These calculated values have been blurred a little, so none is exact.

The value we adopt for the approximate HSE06 with spin–orbit coupling CBM of the second layer relative to the first layer of Si/Si0.53125Ge0.46875 on Si0.28125Ge0.71875(001) is -0.03 eV.
For the CBM of the second layer relative to the first layer of the junction between GaAs₀.₃₁₂₅Sb₀.₆₈₇₅ and AlAs₀.₆₂₅Sb₀.₃₇₅, strained to AlP₀.₃₇₅Sb₀.₆₂₅ (001), approximate HSE06 with spin–orbit coupling yields about 0.00 eV.
According to approximate HSE06 with spin–orbit coupling, the CBM of the second layer relative to the first layer for InAs0.875P0.125/In0.25Ga0.75As on InP(001) equals about 0.16 eV.
The approximate HSE06 with spin–orbit coupling value of the CBM of the second layer relative to the first layer for In0.0625Ga0.9375P0.6875Sb0.3125/Al0.0625Ga0.9375As on Al0.3125Ga0.6875As(001) is about -0.4 eV.
Our approximate dielectric-dependent hybrid with spin–orbit coupling estimate of the CBM of the second layer relative to the first layer for the junction between β-AlGaO₃ and β-Al₀.₅In₀.₂₅Ga₁.₂₅O₃, strained to β-Al₀.₅Ga₁.₅O₃ (001) is -0.67 eV.
Approximate HSE06 with spin–orbit coupling predicts the CBM of the second layer relative to the first layer for the junction between Si₀.₂₁₈₇₅Ge₀.₇₈₁₂₅ and Si₀.₃₄₃₇₅Ge₀.₆₅₆₂₅, strained to Ge (001) to be about -0.2 eV.
Going by approximate HSE06 with spin–orbit coupling, the CBM of the second layer relative to the first layer for the junction between In₀.₀₆₂₅Al₀.₉₃₇₅P₀.₁₂₅Sb₀.₈₇₅ and InAs₀.₆₂₅P₀.₂₅Sb₀.₁₂₅, strained to GaSb (001) should be about -1.3 eV.
Note on In0.625Ga0.375As/InAs0.3125P0.6875 on InP(001): CBM of the second layer relative to the first layer with approximate HSE06 with spin–orbit coupling is 0.32 eV.
The predicted CBM of the second layer relative to the first layer for the junction between Si₀.₁₅₆₂₅Ge₀.₈₄₃₇₅ and Si₀.₃₄₃₇₅Ge₀.₆₅₆₂₅, strained to Ge (001), using approximate HSE06 with spin–orbit coupling, is -0.3 eV.
System: the junction between MgS₀.₁₈₇₅Se₀.₈₁₂₅ and InAs₀.₂₅P₀.₇₅, strained to InAs₀.₂₅P₀.₇₅ (110) (remark: this method failed a lab check: barrier for electrons); functional: approximate HSE06 with spin–orbit coupling; CBM of the second layer relative to the first layer: -0.8 eV.
Note on the junction between β-Al₀.₅Ga₁.₅O₃ and β-AlIn₀.₂₅Ga₀.₇₅O₃, strained to β-Al₀.₅Ga₁.₅O₃ (2̄01): CBM of the second layer relative to the first layer with approximate dielectric-dependent hybrid with spin–orbit coupling is about 0.15 eV.
We report the approximate dielectric-dependent hybrid with spin–orbit coupling CBM of the second layer relative to the first layer for the junction between SrSnO₃ and BaTiO₃, strained to BaTiO₃ (001) (remark: this method failed a lab check: barrier for electrons) as -0.2 eV.
